Machine-learning estimates, not calculations

With estimated r2SCAN+rVV10, we obtain for P-6m2 NbN(10-11) grown on C2/m TiO(20-1) a work of separation of 2.8 J/m².
Calculations on P6$_{3}$/mmc Ta$_{2}$GaC(0001) grown on P6$_{3}$mc GaN(10-10) with estimated r2SCAN+rVV10 (remark: this method failed a lab check: work of separation) yield a work of separation of 3.9 J/m².
With estimated r2SCAN+rVV10, we obtain for TiN(001) in contact with layered boron nitride-structured BN(0001) (remark: this method failed its lab check) a work of separation of 0.4 J/m².
With estimated r2SCAN+rVV10, we obtain for C2/m Pt$_{3}$Si(11-1) grown on Fm-3m Rb$_{2}$O(111) (remark: this method failed a lab check: work of separation) a work of separation of 0.8 J/m².
With estimated r2SCAN+rVV10, we obtain for P-42$_{1}$c Pd$_{4}$Se(001) grown on Fm-3m BaF$_{2}$(111) (remark: this method failed a lab check: work of separation) a work of separation of 0.7 J/m².
With estimated r2SCAN+rVV10, we obtain for CuPd(110) in contact with B-terminated MgB$_{2}$(10−14) (remark: this method has passed no lab check, and failed one on pairs that react) a work of separation of 2.9 J/m².
With estimated r2SCAN+rVV10, we obtain for Al(111) on OsB2(110) (ruthenium diboride structure) (remark: this method has passed no lab check, and failed one on pairs that react) a work of separation of 2.7 J/m².
With estimated r2SCAN+rVV10, we obtain for Fm-3m Rh(110) on I4/mcm TiSb2(101) a work of separation of 3.8 J/m².